Estimates, from a fitted model

For each compound: ML-estimated band gap [electron-volts]; ML-estimated Debye characteristic temperature [kelvins]; ML-estimated bulk modulus [gigapascals]; ML-estimated mean atomic volume [Å³]
LaEu₂NbN₂O₃ | 1.08 351 125 14.91
Cs₂SbAgTe₄ | 0.69 122 15.5 39.7
Y4Pt3S6O6 | 1.44 305 109 16.24
SrBiCuO₃ | 1.95 254 56 16.70
monoclinic LiCr₅Se₈ (No. 12) | 0.78 266 65 19.76
SmH₂.₉₄Ir₀.₀₆ | 2.15 376 73 10.57
orthorhombic MgS₄Y₂ (No. 62) | 3.30 313 68 24.3
Ca2ZnTeO6 | 4.27 475 146 11.79